Surrogate-model predictions

According to ML-r2SCAN+rVV10, antiperovskite K3OI(110) with an orthorhombic Co2Si(100) overlayer (remark: this method failed a lab check: work of separation) has a work of separation of 0.81 J/m^2.
According to ML-r2SCAN+rVV10, bcc K(111) with a tetragonal FeNi(001) overlayer has a work of separation of 0.92 J/m^2.
At the ML-r2SCAN+rVV10 level, the interface between Hf(0001) and SiC(11−20) (4H type) (remark: this method failed its lab check) shows a work of separation of 4.31 J/m^2.
According to ML-r2SCAN+rVV10, rhombohedral B6As(01-12) with a cubic CoSi2(110) overlayer (remark: this method failed a lab check: work of separation) has a work of separation of 3.15 J/m^2.
According to ML-r2SCAN+rVV10, I4/mmm In(101) on R-3c NaNO3(10-11) (remark: this method failed a lab check: work of separation) has a work of separation of 0.26 J/m^2.
According to ML-r2SCAN+rVV10, hexagonal ScB2(11-20) with an orthorhombic BaPd(111) overlayer has a work of separation of 2.07 J/m^2.
According to ML-r2SCAN+rVV10, hexagonal Ru2B3(10-12) with a CsCl-type YbPd(110) overlayer has a work of separation of 3.22 J/m^2.
At the ML-r2SCAN+rVV10 level, cubic TbHg(110) with an orthorhombic V3B4(001) overlayer shows a work of separation of 3.23 J/m^2.
At the ML-r2SCAN+rVV10 level, C15 HfMo2(110) with a C15 YRh2(110) overlayer shows a work of separation of 5.58 J/m^2.
According to ML-r2SCAN+rVV10, cubic GaSb(111)A with a cubic LuRh2(111) overlayer (remark: this method failed a lab check: work of separation) has a work of separation of 2.58 J/m^2.
According to ML-r2SCAN+rVV10, hexagonal Ru(10-10) with a fcc Cu(100) overlayer has a work of separation of 3.98 J/m^2.
At the ML-r2SCAN+rVV10 level, Fd-3m LaRh2(111) on P4/nmm CaHCl(001) (remark: this method failed a lab check: work of separation) shows a work of separation of 0.5 J/m^2.
According to ML-r2SCAN+rVV10, the interface between Li(110) and ZrO2(001) (tetragonal zirconia type) (remark: this method failed a lab check: a work of adhesion's change between two substrates) has a work of separation of 1.42 J/m^2.
According to ML-r2SCAN+rVV10, scheelite CaWO4(112) with an α-Ti2Se(100) overlayer (remark: this method failed a lab check: work of separation) has a work of separation of 1.63 J/m^2.
At the ML-r2SCAN+rVV10 level, tetragonal Nb3B2(110) with a C15 ScNi2(100) overlayer shows a work of separation of 4.32 J/m^2.
According to ML-r2SCAN+rVV10, rhombohedral LiRhO2(10-14) with a tetragonal Y2BiO2(001) overlayer (remark: this method failed a lab check: work of separation) has a work of separation of 3.29 J/m^2.
According to ML-r2SCAN+rVV10, Im-3m Cr(111) on R-3 BiI3(01-12) (remark: this method failed a lab check: work of separation) has a work of separation of 1.79 J/m^2.
At the ML-r2SCAN+rVV10 level, the interface between Al(001) and VSi-ended A15-structured V3Si(001) (remark: this method has passed no lab check, and failed one on pairs that react) shows a work of separation of 3.19 J/m^2.
At the ML-r2SCAN+rVV10 level, rhombohedral TlBiS2(01-12) with a trigonal Pr2O2S(01-11) overlayer shows a work of separation of 0.75 J/m^2.
According to ML-r2SCAN+rVV10, ZrSi2-type HfGe2(010) with a cubic BaNbO3(100) overlayer has a work of separation of 2.11 J/m^2.
According to ML-r2SCAN+rVV10, P6/mmm HfB2(10-11) on Pm-3m TbMg(110) has a work of separation of 2.69 J/m^2.
At the ML-r2SCAN+rVV10 level, cubic HfPdSn(100) with a cubic Ca(100) overlayer (remark: this method failed a lab check: work of separation) shows a work of separation of 1.91 J/m^2.
At the ML-r2SCAN+rVV10 level, monoclinic Ni5Ge3(100) with a hexagonal ZrB2(10-11) overlayer shows a work of separation of 4.16 J/m^2.
According to ML-r2SCAN+rVV10, rhombohedral B6P(10-11) with a cubic Nb3Sn(110) overlayer (remark: this method failed a lab check: work of separation) has a work of separation of 5.68 J/m^2.